ML-r²SCAN+U gives the (010) surface of KInO₂ (space group Pmmm) an ionization potential of 2.58 eV.